Al0.625Ga0.375As0.375P0.625–GaAs heterointerface grown on GaP(001) | ML-HSE06 + SOC (remark: this method failed a lab check) | VBM of Al0.625Ga0.375As0.375P0.625 relative to GaAs -0.77 eV
SiGe (Ge content 40.625%)–InAlP (In content 12.5%) heterointerface grown on Si(110) | ML-HSE06 + SOC (remark: this method failed a lab check) | VBM of Si0.59375Ge0.40625 relative to In0.125Al0.875P 1.05 eV
In0.5625Ga0.4375As0.8125P0.1875/In0.125Ga0.875As0.5P0.5 on GaAs(001) | ML-HSE06 + SOC (remark: this method failed a lab check) | VBM of In0.5625Ga0.4375As0.8125P0.1875 relative to In0.125Ga0.875As0.5P0.5 0.29 eV
In0.25Ga0.75As0.6875Sb0.3125–Al0.25Ga0.75As0.75Sb0.25 heterointerface grown on InAs(001) | ML-HSE06 + SOC (remark: this method failed a lab check) | VBM of In0.25Ga0.75As0.6875Sb0.3125 relative to Al0.25Ga0.75As0.75Sb0.25 0.07 eV
In0.1875Al0.8125As0.75Sb0.25–AlAsP (P content 81.25%) heterointerface grown on InP(001) | ML-HSE06 + SOC (remark: this method failed a lab check) | VBM of In0.1875Al0.8125As0.75Sb0.25 relative to AlAs0.1875P0.8125 0.45 eV
In0.0625Al0.0625Ga0.875P–AlGaAs (Al content 56.25%) heterointerface grown on AlAs0.0625P0.9375(001) | ML-HSE06 + SOC (remark: this method failed a lab check) | VBM of In0.0625Al0.0625Ga0.875P relative to Al0.5625Ga0.4375As -0.36 eV
InPSb (Sb content 18.75%)–Zn0.25Mg0.75Se0.75Te0.25 heterointerface grown on Zn0.25Cd0.75Se(001) | ML-HSE06 + SOC (remark: this method failed a lab check) | VBM of InP0.8125Sb0.1875 relative to Zn0.25Mg0.75Se0.75Te0.25 1.02 eV
In0.3125Ga0.6875As0.375Sb0.625–InGaSb (In content 31.25%) heterointerface grown on AlSb(001) | ML-HSE06 + SOC (remark: this method failed a lab check) | VBM of In0.3125Ga0.6875As0.375Sb0.625 relative to In0.3125Ga0.6875Sb -0.15 eV
AlAs0.0625Sb0.9375/In0.0625Al0.75Ga0.1875Sb on InP(001) | ML-HSE06 + SOC (remark: this method failed a lab check) | VBM of AlAs0.0625Sb0.9375 relative to In0.0625Al0.75Ga0.1875Sb -0.19 eV
MgSe–InGaAs (In content 25%) heterointerface grown on GaAs(001) | ML-HSE06 + SOC (remark: this method failed a lab check) | VBM of MgSe relative to In0.25Ga0.75As -1.83 eV
ZnCdSe (Zn content 43.75%)–In0.1875Al0.8125As0.9375Sb0.0625 heterointerface grown on InAs0.8125Sb0.1875(001) | ML-HSE06 + SOC (remark: this method failed a lab check) | VBM of Zn0.4375Cd0.5625Se relative to In0.1875Al0.8125As0.9375Sb0.0625 -0.63 eV
In0.3125Ga0.6875As0.75Sb0.25/In0.375Al0.625As0.9375Sb0.0625 on In0.486Ga0.514As(110) | ML-HSE06 + SOC (remark: this method failed a lab check) | VBM of In0.3125Ga0.6875As0.75Sb0.25 relative to In0.375Al0.625As0.9375Sb0.0625 0.50 eV
InGaAs (In content 12.5%)–In0.5Al0.3125Ga0.1875P heterointerface grown on GaAs(001) | ML-HSE06 + SOC (remark: this method failed a lab check) | VBM of In0.125Ga0.875As relative to In0.5Al0.3125Ga0.1875P 0.71 eV
GaAs0.9375P0.0625/Al0.5625Ga0.4375As on GaAs(110) | ML-HSE06 + SOC (remark: this method failed a lab check) | VBM of GaAs0.9375P0.0625 relative to Al0.5625Ga0.4375As 0.30 eV
GaN–In0.1875Al0.5Ga0.3125N heterointerface grown on In0.0625Ga0.9375N(10−10) | ML-HSE06 + SOC (remark: this method failed a lab check) | VBM of GaN relative to In0.1875Al0.5Ga0.3125N 0.17 eV
Si0.90625Ge0.09375/Hg0.1875Cd0.375Mg0.4375S0.4375Se0.5625 on GaAs(110) | ML-HSE06 + SOC (remark: this method failed a lab check) | VBM of Si0.90625Ge0.09375 relative to Hg0.1875Cd0.375Mg0.4375S0.4375Se0.5625 1.10 eV
SiSn (Sn content 12.5%)–Si0.5625Ge0.34375Sn0.09375 heterointerface grown on Si(001) | ML-HSE06 + SOC (remark: this method failed a lab check) | VBM of Si0.875Sn0.125 relative to Si0.5625Ge0.34375Sn0.09375 -0.19 eV
Hg0.3125Zn0.6875S0.3125Se0.6875–InAlP (In content 12.5%) heterointerface grown on ZnS0.4Te0.6(110) | ML-HSE06 + SOC (remark: this method failed a lab check) | VBM of Hg0.3125Zn0.6875S0.3125Se0.6875 relative to In0.125Al0.875P -0.12 eV
Si0.65625Ge0.28125Sn0.0625–Ge heterointerface grown on Si0.5Ge0.5(110) | ML-HSE06 + SOC (remark: this method failed a lab check) | VBM of Si0.65625Ge0.28125Sn0.0625 relative to Ge -0.52 eV
Cd0.0625Mg0.9375S0.75Te0.25–Zn0.8125Cd0.1875S0.1875Se0.8125 heterointerface grown on InP(001) | ML-HSE06 + SOC (remark: this method failed a lab check) | VBM of Cd0.0625Mg0.9375S0.75Te0.25 relative to Zn0.8125Cd0.1875S0.1875Se0.8125 -0.31 eV
Hg0.25Mg0.75S0.6875Te0.3125–GaAsSb (Sb content 93.75%) heterointerface grown on InP(110) | ML-HSE06 + SOC (remark: this method failed a lab check) | VBM of Hg0.25Mg0.75S0.6875Te0.3125 relative to GaAs0.0625Sb0.9375 -1.66 eV
AlGaSb (Al content 75%)–Zn0.1875Cd0.8125Se0.9375Te0.0625 heterointerface grown on GaSb(001) | ML-HSE06 + SOC (remark: this method failed a lab check) | VBM of Al0.75Ga0.25Sb relative to Zn0.1875Cd0.8125Se0.9375Te0.0625 1.11 eV
InAsP (P content 43.75%)–ZnMgS (Zn content 37.5%) heterointerface grown on In0.6875Al0.3125P(001) | ML-HSE06 + SOC (remark: this method failed a lab check) | VBM of InAs0.5625P0.4375 relative to Zn0.375Mg0.625S 1.90 eV
Si/Si0.9375Ge0.0625 on Si(110) | ML-HSE06 + SOC (remark: this method failed a lab check) | VBM of Si relative to Si0.9375Ge0.0625 -0.06 eV
InAsP (P content 56.25%)–AlGaAs (Al content 18.75%) heterointerface grown on GaAs(001) | ML-HSE06 + SOC (remark: this method failed a lab check) | VBM of InAs0.4375P0.5625 relative to Al0.1875Ga0.8125As 0.13 eV
AlGaN (Al content 56.25%)–InGaN (In content 25%) heterointerface grown on ZnO(10−10) | ML-HSE06 + SOC (remark: this method failed a lab check) | VBM of Al0.5625Ga0.4375N relative to In0.25Ga0.75N -0.46 eV
Al0.125Ga0.875As0.625Sb0.375/In0.8125Al0.1875As on AlAs0.4375Sb0.5625(001) | ML-HSE06 + SOC (remark: this method failed a lab check) | VBM of Al0.125Ga0.875As0.625Sb0.375 relative to In0.8125Al0.1875As 0.39 eV
InAs/In0.5625Al0.125Ga0.3125As on InAs(001) | ML-HSE06 + SOC (remark: this method failed a lab check) | VBM of InAs relative to In0.5625Al0.125Ga0.3125As -0.07 eV
AlAsP (P content 6.25%)–AlGaAs (Al content 6.25%) heterointerface grown on GaAs(001) | ML-HSE06 + SOC (remark: this method failed a lab check) | VBM of AlAs0.9375P0.0625 relative to Al0.0625Ga0.9375As -0.58 eV
In0.8125Al0.1875As0.6875P0.3125–AlAs heterointerface grown on InP(110) | ML-HSE06 + SOC (remark: this method failed a lab check) | VBM of In0.8125Al0.1875As0.6875P0.3125 relative to AlAs 0.24 eV
ZnCdSe (Zn content 43.75%)–AlAsSb (Sb content 37.5%) heterointerface grown on InP(001) | ML-HSE06 + SOC (remark: this method failed a lab check) | VBM of Zn0.4375Cd0.5625Se relative to AlAs0.625Sb0.375 -0.91 eV
ZnSSe (Se content 75%)–GaAs heterointerface grown on InP(001) | ML-HSE06 + SOC (remark: this method failed a lab check) | VBM of ZnS0.25Se0.75 relative to GaAs -0.93 eV